Approximate values: calculated results with some random noise added.

Question: For the junction between the In₀.₅Al₀.₅As layer and the underlying (001)-oriented In₀.₅Ga₀.₅As, what is the conduction band offset (In0.5Al0.5As less In0.5Ga0.5As) in approximate DFT (r2SCAN)? Answer: 0.84 eV.
The approximate DFT (r2SCAN) prediction for the conduction band offset (In0.25Ga0.75N less GaN) of the junction between the In₀.₂₅Ga₀.₇₅N layer and the underlying (0001)-oriented GaN is -0.63 eV.
In the case of the junction between the In₀.₅Al₀.₅As layer and the underlying (001)-oriented In₀.₅Ga₀.₅As, the conduction band offset (In0.5Al0.5As less In0.5Ga0.5As) from approximate hybrid DFT (HSE06) is about 0.6 eV.
Using approximate hybrid DFT (HSE06), we find that the conduction band offset (AlN less GaN) for the interface of AlN on GaN(0001) is 1.4 eV.
System: the junction between the AlN layer and the underlying (0001)-oriented GaN; functional: approximate DFT (r2SCAN); conduction band offset (AlN less GaN): 1.4 eV.
In the case of the interface of In0.5Al0.5As on In0.5Ga0.5As(001), the conduction band offset (In0.5Al0.5As less In0.5Ga0.5As) from approximate hybrid DFT (HSE06) is about 0.65 eV.
Note that the approximate hybrid DFT (HSE06) conduction band offset (In0.5Al0.5As less In0.5Ga0.5As) for the junction between the In₀.₅Al₀.₅As layer and the underlying (001)-oriented In₀.₅Ga₀.₅As is 0.67 eV.
System: the Ge/Si(111) interface; functional: approximate DFT (r2SCAN); conduction band offset (Ge less Si): 0.19 eV.
The conduction band offset (In0.5Al0.5P less In0.5Ga0.5P) obtained with approximate hybrid DFT (HSE06) for the junction between the In₀.₅Al₀.₅P layer and the underlying (001)-oriented In₀.₅Ga₀.₅P is 0.24 eV.
